Surrogate-model predictions

A F–Mn defect pair (F_i–Mn_i) in 4H-silicon carbide was studied in ML-hybrid DFT (HSE06) (remark: shallow levels aren't counted), where its double donor level (+2/+1) above E_v equals 0.58 eV.
Within ML-estimated hybrid DFT (HSE06), a Sn–vacancy defect pair (Sn_Al–V_Al) in alpha-aluminium oxide [R-3c] is found to have a pair binding energy (neutral defects, > 0 is attractive) of 5.61 eV.